Estimates for ideal, clean interfaces

[ML-estimated r²SCAN+rVV10] P63/mmc Os(10-10) on Pm-3m SmRh(100): work of separation = 4.6 J/m²
[ML-estimated r²SCAN+rVV10] RuO2(110)/Mo2C(111) junction: work of separation = 3.9 J/m²
[ML-estimated r²SCAN+rVV10] cubic TaN(100)/KDyS2(10-11) junction (remark: this method failed a lab check: work of separation): work of separation = 0.8 J/m²
[ML-estimated r²SCAN+rVV10] Co2FeAl(110)/TiB(101) junction: work of separation = 4 J/m²
[ML-estimated r²SCAN+rVV10] HoRh(100)/TiSb2(110) junction: work of separation = 3.2 J/m²
[ML-estimated r²SCAN+rVV10] Zr2Ni(101)/YCu5(10-10) junction: work of separation = 3.3 J/m²
[ML-estimated r²SCAN+rVV10] IrGe(001)/AgAlSe2(103) junction (remark: this method failed a lab check: work of separation): work of separation = 1.6 J/m²
[ML-estimated r²SCAN+rVV10] ZrTe2(0001)/PtIn2(111) junction: work of separation = 0.6 J/m²
[ML-estimated r²SCAN+rVV10] rhombohedral Al2O3(0001)/AgBr(100) junction: work of separation = 0.9 J/m²
[ML-estimated r²SCAN+rVV10] Cr(100)/Nb3B4(001) junction: work of separation = 3.7 J/m²
[ML-estimated r²SCAN+rVV10] NbIr(101)/ZrSi2(021) junction: work of separation = 3.8 J/m²
[ML-estimated r²SCAN+rVV10] BaMoO3(100)/ZrIr3(111) junction: work of separation = 2.6 J/m²
[ML-estimated r²SCAN+rVV10] ZrIr3(111)/MgCl2(0001) junction (remark: this method failed a lab check: work of separation): work of separation = 0.4 J/m²
[ML-estimated r²SCAN+rVV10] PdGe(101)/AlB2(0001) junction: work of separation = 2.6 J/m²
[ML-estimated r²SCAN+rVV10] Pt3Ge(101)/KLaTe2(0001) junction (remark: this method failed a lab check: work of separation): work of separation = 0.4 J/m²
[ML-estimated r²SCAN+rVV10] Pnma Ni3B(011) on F-43m AlSb(110) (remark: this method failed a lab check: work of separation): work of separation = 2.7 J/m²
[ML-estimated r²SCAN+rVV10] R-3m Bi(01-15) on P4bm Ba2TiSi2O8(100) (remark: this method failed a lab check: work of separation): work of separation = 0.4 J/m²
[ML-estimated r²SCAN+rVV10] Ni3Sn4(20-1)/Ag2BaSnS4(010) junction (remark: this method failed a lab check: work of separation): work of separation = 1 J/m²
[ML-estimated r²SCAN+rVV10] LaCu2(10-10)/Ge(111) junction (remark: this method failed a lab check: work of separation): work of separation = 2.3 J/m²
[ML-estimated r²SCAN+rVV10] MgPSe3(0001)/WSe2(0001) junction: work of separation = 0.3 J/m²
[ML-estimated r²SCAN+rVV10] NaF(100)/Ga3PO7(11-20) junction: work of separation = 1 J/m²
[ML-estimated r²SCAN+rVV10] ThRh3(110)/Ba2ZnO3(010) junction (remark: this method failed a lab check: work of separation): work of separation = 1.3 J/m²
[ML-estimated r²SCAN+rVV10] ThGe(100)/WSi2(001) junction: work of separation = 2.3 J/m²
[ML-estimated r²SCAN+rVV10] SmRh(110)/SrZn2As2(10-11) junction (remark: this method failed a lab check: work of separation): work of separation = 1.5 J/m²